O₉P₅Sr₂ (P4/mmm, #123) was studied in ML-r2SCAN meta-GGA, where its transverse contraction ratio equals 0.304.
Ga₇Rh₃ (Im-3m, #229) was studied in ML-r2SCAN meta-GGA, where its transverse contraction ratio equals 0.369.
Within ML-r2SCAN meta-GGA, C₇Hf₇NTiZr₃₂ (C2/c, #15) is found to have a transverse contraction ratio of 0.290.
ScPd2Ir9 (Cmme) was studied in ML-r2SCAN meta-GGA, where its transverse contraction ratio equals 0.279.
Within ML-r2SCAN meta-GGA, IrNb (Cmcm, #63) is found to have a transverse contraction ratio of 0.335.
HgLaTi (P-62m, #189) was studied in ML-r2SCAN meta-GGA, where its transverse contraction ratio equals 0.337.
As₃Ni₃SbZr₂ (P2₁3, #198) was studied in ML-r2SCAN meta-GGA, where its transverse contraction ratio equals 0.325.
Within ML-r2SCAN meta-GGA, Al₂Ge₂Hf₂NRh₃Sc (Pmmn, #59) is found to have a transverse contraction ratio of 0.297.